Estimated by a model fitted to DFT

When a complex of Cl at an interstitial site and one Ca atom in place of a host Ga atom at nearest-neighbour separation in β-Ga2O3 is calculated with estimated HSE06, the binding energy (positive if they attract) (Ca_Ga(0) + Cl_i(+1) → Ca_Ga–Cl_i(+1)) is 0.67 eV.
When Sc replacing a Ga atom paired with a K_i interstitial in wurtzite GaN is calculated with estimated HSE06, the binding energy of the complex formed via Sc_Ga(0) + K_i(+1) → Sc_Ga–K_i(+1) is 0.15 eV.
We ran ML-estimated HSE06 on Be on the Ge sublattice adjacent to the Au-on-Ge substitution in Ge-I and found that its pair binding energy (Au_Ge(0) + Be_Ge(-2) + h⁺ → Au_Ge–Be_Ge(-1)) is 0.52 eV.
We ran ML-predicted HSE06 on the Ge_Si-N_i pair in beta-Si3N4 in P63/m and found that its binding energy of the complex formed via Ge_Si(0) + N_i(-1) → Ge_Si–N_i(-1) is 0.03 eV.
When a complex of Ga on the Ti site and Sc on the Sr site in tetragonal SrTiO3 is calculated with estimated HSE06, the pair binding energy for a Fermi level at the host's own trapped hole's level is 0.1 eV.
When interstitial Cu next to interstitial H in zircon-type ZrSiO4 is calculated with ML-estimated HSE06, the binding energy evaluated at the valence band's top is -0.92 eV.
When Ta substituting for Hf directly beside the P_O substitutional defect in polar orthorhombic HfO2 is calculated with ML-estimated HSE06, the binding energy (positive if they attract) (P_O(+1) + Ta_Hf(+1) → P_O–Ta_Hf(+2)) is 0.32 eV.
When the Be_Ge-Na_i pair in zinc-blende SiGe in F-43m (an ordered alloy) is calculated with ML-HSE06, the binding energy when E_F lies at the conduction band's bottom is 0.81 eV.
When Cl on F's site next to interstitial Cr in fluorite CaF2 is calculated with ML-predicted HSE06, the pair binding energy at total charge +4 is -0.72 eV.
We ran ML-estimated HSE06 on substitutional Ba on the Ce site next to the Ti_Ce substitutional defect in ceria (CeO2) in Fm-3m and found that its neutral-state association energy is 1.05 eV.
When a tellurium atom occupying an oxygen site next to an extra, interstitial oxygen atom in A-type La2O3 is calculated with estimated HSE06, the complex binding energy, Te_O(+6) + O_i(0) → Te_O–O_i(+6) is 1.94 eV.
We ran estimated HSE06 on the W_In substitutional defect adjacent to Zr occupying one Ga site in InGaZnO4 in P2/m (an ordered alloy) and found that its binding energy in the neutral charge state is -0.14 eV.
When zirconium substituting for aluminum beside a Mn_Al substitution in wurtzite AlN in P63mc is calculated with surrogate HSE06, the binding energy with the Fermi level at the valence band's top is -1.02 eV.
When a complex of indium in place of one zinc atom and an iron atom at an interstitial site in wurtzite ZnO is calculated with ML-HSE06, the pair binding energy (In_Zn(+1) + Fe_i(+1) → In_Zn–Fe_i(+2)) is -0.58 eV.
We ran estimated HSE06 on Co at an interstitial site paired with one As atom in place of a host Si atom at nearest-neighbour distance in diamond cubic Si in Fd-3m and found that its binding energy with pair and constituents neutral is 0.22 eV.
We ran ML-estimated HSE06 on the nearest-neighbour pair of one S atom in place of a host O atom and Sc substituting for Ge in hexagonal GeO2 and found that its stabilization energy of the pair in S_O(0) + Sc_Ge(-1) → S_O–Sc_Ge(-1) is 0.16 eV.